| Crystal | Space group | System | Functional | Remark | Ionisation energy [eV] |
|---|---|---|---|---|---|
| NaDySe2 (sodium dysprosium selenide) | R-3m | (10-11) surface plane, from the bulk band edges | ML-r2SCAN+rVV10 | 4f levels left out | 5.20 |
| La2TeO6 | P212121 | (100) surface plane, from the bulk band edges | ML-HSE | - | 6.27 |
| Ba2Ca2Bi2O (barium calcium bismuth oxide) | I4/mmm | (112) surface plane, from the bulk band edges | ML-HSE | - | 3.41 |
| LiP7 | I41/acd | (101) surface, from the bulk band edges | ML-r²SCAN | - | 5.30 |